Crystal, Theory, Remark, Electron barrier [eV]
amorphous Nb0.9Ti0.1O2.1N0.23 gate dielectric on InAs, ML-r²SCAN with hybrid band edges, a learned potential made the glass; this method failed a lab check, 1.84